1. K2CdPH [P2_1/m, no. 11]: ML-DFT (r2SCAN) static k value 10.3